Estimates for ideal, clean interfaces

Calculations on a film of Ta(110) on HfSi₂(111) with estimated r2SCAN+rVV10 (remark: this method has passed no lab check, and failed one on pairs that react) yield an interfacial cleavage energy of 4.17 J m-2. With estimated r2SCAN+rVV10, we obtain for TbN(100)/CuBr(100) a work of separation (WoS) of 1.01 J m-2. Calculations on Pt₂Si(100)/KLaO₂(0001) with estimated r2SCAN+rVV10 (remark: this method failed a lab check: work of separation) yield a work of separation (WoS) of 0.53 J m-2. Calculations on PtCoO₂(0001)/RbDyS₂(101̄4) with estimated r2SCAN+rVV10 (remark: this method failed a lab check: work of separation) yield a work of separation (WoS) of 2.43 J m-2. Calculations on YCo₅(0001)/Cu₂SnTe₃(121) with estimated r2SCAN+rVV10 yield a work of separation (WoS) of 2.03 J m-2. Calculations on Sb(011̄5)/TaN(101̄0) [P6̄m2] with estimated r2SCAN+rVV10 yield a work of separation (WoS) of 0.5 J m-2. With estimated r2SCAN+rVV10, we obtain for a film of Mo(110) on LaInO₃(100) (remark: this method failed a lab check: a work of adhesion's change between two substrates) an interfacial cleavage energy of 2.53 J m-2. With estimated r2SCAN+rVV10, we obtain for a film of K(110) on WSi₂(110) (remark: this method has passed no lab check, and failed one on pairs that react) an interfacial cleavage energy of 1.03 J m-2. With estimated r2SCAN+rVV10, we obtain for Fm-3m Rb2PbCl6(110) on Fm-3m Li2Se(110) a work of separation (WoS) of 0.7 J m-2. With estimated r2SCAN+rVV10, we obtain for P63/mmc Hf(10-10) on P63mc CdBr2(0001) [4H polytype] (remark: this method failed a lab check: work of separation) a work of separation (WoS) of 0.75 J m-2. With estimated r2SCAN+rVV10, we obtain for In(101)/LaRhO₃(110) (remark: this method failed a lab check: work of separation) a work of separation (WoS) of 2.23 J m-2. Calculations on Cu(111)/AuBr(001) with estimated r2SCAN+rVV10 (remark: this method failed a lab check: work of separation) yield a work of separation (WoS) of 0.46 J m-2. With estimated r2SCAN+rVV10, we obtain for LaSeF(0001)/GaSb(111)A a work of separation (WoS) of 0.85 J m-2. Calculations on Ru(101̄0)/BeAl₂O₄(100) with estimated r2SCAN+rVV10 (remark: this method failed a lab check: work of separation) yield a work of separation (WoS) of 2.58 J m-2. With estimated r2SCAN+rVV10, we obtain for I4/mmm Cs2HgO2(110) on C2/m Y2Si2O7(110) a work of separation (WoS) of 0.95 J m-2. With estimated r2SCAN+rVV10, we obtain for Fdd2 Y3Ge5(010) on P-3m1 Ta2C(01-11) a work of separation (WoS) of 2.42 J m-2. With estimated r2SCAN+rVV10, we obtain for Ru₅Si₃(110)/HfGeTe₄(010) (remark: this method failed a lab check: work of separation) a work of separation (WoS) of 1.78 J m-2. With estimated r2SCAN+rVV10, we obtain for Pm-3m YbIn(110) on F-43m NbRuSb(110) (remark: this method failed a lab check: work of separation) a work of separation (WoS) of 2.3 J m-2. With estimated r2SCAN+rVV10, we obtain for YCu₅(0001)/Ti(0001) a work of separation (WoS) of 4.23 J m-2. Calculations on AgGaTe₂(101)/BaZnF₄(110) with estimated r2SCAN+rVV10 yield a work of separation (WoS) of 0.46 J m-2. With estimated r2SCAN+rVV10, we obtain for hexagonal La(0001)/YB₂(112̄0) a work of separation (WoS) of 2.53 J m-2. Calculations on Be(0001) on NaCl(110) (rock salt structure) with estimated r2SCAN+rVV10 (remark: this method failed a lab check: a work of adhesion's change between two substrates) yield an interfacial cleavage energy of 0.41 J m-2. Calculations on LaZn(110)/CoB(210) with estimated r2SCAN+rVV10 yield a work of separation (WoS) of 3.2 J m-2. With estimated r2SCAN+rVV10, we obtain for ScNi₂(110)/SrSn(111) a work of separation (WoS) of 2.21 J m-2. Calculations on Zr₂Ni(101)/YF₃(010) with estimated r2SCAN+rVV10 (remark: this method failed a lab check: work of separation) yield a work of separation (WoS) of 1 J m-2. With estimated r2SCAN+rVV10, we obtain for Hf₃Te₂(001)/PtSn(101̄0) a work of separation (WoS) of 0.48 J m-2. Calculations on HfRu(110)/YPtSb(110) with estimated r2SCAN+rVV10 (remark: this method failed a lab check: work of separation) yield a work of separation (WoS) of 3.47 J m-2. Calculations on Hf₂S(0001)/LiH(100) with estimated r2SCAN+rVV10 (remark: this method failed a lab check: work of separation) yield a work of separation (WoS) of 1.27 J m-2. Calculations on a film of NiAl(110) on TiAl-terminated Ti₃AlC(111) with estimated r2SCAN+rVV10 (remark: this method has passed no lab check, and failed one on pairs that react) yield an interfacial cleavage energy of 3.65 J m-2. With estimated r2SCAN+rVV10, we obtain for TiSi₂(021) [Cmcm]/LuPd(100) a work of separation (WoS) of 3.22 J m-2. Calculations on Pm-3m HoTl(100) on I-4 Zr3Te(100) with estimated r2SCAN+rVV10 yield a work of separation (WoS) of 2.64 J m-2. With estimated r2SCAN+rVV10, we obtain for MnPt(001)/Pd(111) a work of separation (WoS) of 4.48 J m-2.